Machine-learning estimates, not calculations

Calculations on P4_2/mnm V8N(100) on a Pa-3 platinum diarsenide (110) substrate with estimated r2SCAN+rVV10 (remark: this method failed a lab check: work of separation) yield a work of separation (WoS) of 4.1 J m⁻².